Machine-learning estimates, not calculations

monoclinic hafnia, Br$_{\mathrm{O}}$–C$_{\mathrm{O}}$ complex | ML-estimated DFT-HSE06 | pairing energy for neutral defects (> 0 is attractive) 3.21 eV
4H-silicon carbide, S$_{\mathrm{C}}$–Zn$_{\mathrm{Si}}$ complex | surrogate DFT-HSE06 (remark: shallow levels aren't counted) | (0/+) thermodynamic transition level above the valence band edge 0.14 eV